Surrogate-model predictions

At the estimated HSE level, a defect pair of O-site F and the Cu interstitial in monoclinic HfO$_2$ in P2$_1$/c, no. 14 shows a pairing energy for ($\mathrm{F_{O}}$-$\mathrm{Cu_{i}}$) (q = +3) formed from $\mathrm{F_{O}}$ (q = +1) + $\mathrm{Cu_{i}}$ (q = +2) (energy released on pairing) of -0.42 eV.
At the ML-HSE level, Re on B's site next to a vacancy of B in h-BN in P63/mmc shows a pairing energy for neutral defects (energy released on pairing) of 5.58 eV.
At the surrogate HSE level, a defect pair of N-site S and the Mn interstitial in alpha-GaN shows a pairing energy for E$_F$ at midgap (energy released on pairing) of -0.69 eV.
At the ML-HSE level, a defect pair of Mo-site Fe and Mo-site W in 2H-MoS$_2$ in P6$_3$/mmc, no. 194 shows a pairing energy for ($\mathrm{Fe_{Mo}}$-$\mathrm{W_{Mo}}$) (q = 0) formed from $\mathrm{Fe_{Mo}}$ (q = 0) + $\mathrm{W_{Mo}}$ (q = 0) (energy released on pairing) of -0.16 eV.